Surrogate-model predictions

Formula  Theory  Remark  Work of separation [J/m²]
tetragonal La<sub>2</sub>BiO<sub>2</sub>(103)/cubic DyH<sub>2</sub>(111) stack  estimated r²SCAN+rVV10  -  1.1
orthorhombic TaNi<sub>3</sub>(001)/orthorhombic PtF<sub>4</sub>(100) stack  estimated r²SCAN+rVV10  this method failed a lab check: work of separation  2.4
tetragonal In(001)/orthorhombic NaMgF<sub>3</sub>(010) stack  estimated r²SCAN+rVV10  this method failed a lab check: work of separation  0.3
Fm-3m Pt(111) on Pnma P2O5(100)  estimated r²SCAN+rVV10  this method failed a lab check: work of separation  0.3
orthorhombic CuSe<sub>2</sub>(010)/orthorhombic Y<sub>3</sub>Ge<sub>4</sub>(001) stack  estimated r²SCAN+rVV10  -  2
tetragonal TaMoN(001)/cubic TiW(111) [bcc (111)] stack  estimated r²SCAN+rVV10  -  3.4
cubic Y<sub>2</sub>C<sub>3</sub>(100)/tetragonal InGaP<sub>2</sub>(001) [zincblende (100)] stack  estimated r²SCAN+rVV10  this method failed a lab check: work of separation  2.2
tetragonal CuAu(110)/rhombohedral Sb<sub>2</sub>TeSe<sub>2</sub>(0001) stack  estimated r²SCAN+rVV10  this method failed a lab check: work of separation  0.9
CuZn(110) on YF3(111) (β-YF3 structure)  estimated r²SCAN+rVV10  this method failed a lab check: a work of adhesion's change between two substrates  0.5
hexagonal Co(10-11)/orthorhombic Nb<sub>5</sub>B<sub>6</sub>(010) stack  estimated r²SCAN+rVV10  -  4.6
cubic CoSi<sub>2</sub>(110)/tetragonal Gd<sub>2</sub>BiO<sub>2</sub>(001) stack  estimated r²SCAN+rVV10  -  2.6
cubic GaSb(100)/tetragonal ThCl<sub>4</sub>(001) stack  estimated r²SCAN+rVV10  -  0.4
P63/mmc V2AlC(0001) on P-62m Pd2Si(11-21)  estimated r²SCAN+rVV10  -  4.5
tetragonal In(001)/tetragonal Ti<sub>5</sub>Si<sub>4</sub>(101) stack  estimated r²SCAN+rVV10  -  2.2
cubic HoTe(100)/rhombohedral KLaTe<sub>2</sub>(10-14) stack  estimated r²SCAN+rVV10  this method failed a lab check: work of separation  0.5
Fm-3m YSe(100) on Pa-3 PtP2(100)  estimated r²SCAN+rVV10  this method failed a lab check: work of separation  2.5
hexagonal TaSi<sub>2</sub>(0001)/rhombohedral Bi<sub>2</sub>Te<sub>2</sub>S(0001) stack  estimated r²SCAN+rVV10  this method failed a lab check: work of separation  0.8
I4/mmm Gd2BiO2(001) on R-3c Zr3O(10-11)  estimated r²SCAN+rVV10  -  2.8
tetragonal PdHg(111)/tetragonal FePt(101) stack  estimated r²SCAN+rVV10  -  2.6
hexagonal TaS<sub>2</sub>(0001)/tetragonal Ta<sub>2</sub>B(001) stack  estimated r²SCAN+rVV10  -  2.8
Ti(0001)–TaN(10−11) (ε-TaN type) interface  estimated r²SCAN+rVV10  this method has passed no lab check, and failed one on pairs that react  4.7
cubic Ta(110)/tetragonal TiAl<sub>3</sub>(101) stack  estimated r²SCAN+rVV10  -  3.8
orthorhombic ZrSi<sub>2</sub>(010)/orthorhombic NiB(110) stack  estimated r²SCAN+rVV10  -  3.6
rhombohedral RbDyO<sub>2</sub>(10-14)/tetragonal CuGaSe<sub>2</sub>(101) stack  estimated r²SCAN+rVV10  -  0.6